Neural-network predictions for real and hypothetical materials.

- Al0.5Ga0.5As0.125P0.875–Ge heterointerface on Ge(001): ML-HSE06 + SOC (remark: this method failed a lab check) valence band discontinuity ΔEv (positive if higher in Al0.5Ga0.5As0.125P0.875) -1.1 eV
- GaP0.3125As0.6875–In0.3125Al0.625Ga0.0625P heterointerface on GaP0.9375Sb0.0625(001): ML-HSE06 + SOC (remark: this method failed a lab check) valence band discontinuity ΔEv (positive if higher in GaAs0.6875P0.3125) 0.7 eV
- AlP0.1875As0.8125–AlP heterointerface on AlAs0.4375P0.5625(001): ML-HSE06 + SOC (remark: this method failed a lab check) valence band discontinuity ΔEv (positive if higher in AlAs0.8125P0.1875) 0.4 eV
- Ga0.125In0.875As–In0.25Al0.75As0.375Sb0.625 heterointerface on GaSb(001): ML-HSE06 + SOC (remark: this method failed a lab check) valence band discontinuity ΔEv (positive if higher in In0.875Ga0.125As) -0.1 eV
- AlSb0.25As0.75–In0.375Al0.625As0.6875Sb0.3125 heterointerface on GaSb(110): ML-HSE06 + SOC (remark: this method failed a lab check) valence band discontinuity ΔEv (positive if higher in AlAs0.75Sb0.25) -0.1 eV
- Al0.4375In0.5625As–In0.8125Ga0.1875As0.625P0.375 heterointerface on GaAs(001): ML-HSE06 + SOC (remark: this method failed a lab check) valence band discontinuity ΔEv (positive if higher in In0.5625Al0.4375As) -0.1 eV
- Al0.75Ga0.25P0.8125Sb0.1875/CdSe on Ge(110): ML-HSE06 + SOC (remark: this method failed a lab check) valence band discontinuity ΔEv (positive if higher in Al0.75Ga0.25P0.8125Sb0.1875) 0.3 eV
- GaSb0.5As0.5–In0.25Al0.375Ga0.375As heterointerface on In0.375Al0.625As(001): ML-HSE06 + SOC (remark: this method failed a lab check) valence band discontinuity ΔEv (positive if higher in GaAs0.5Sb0.5) 0.6 eV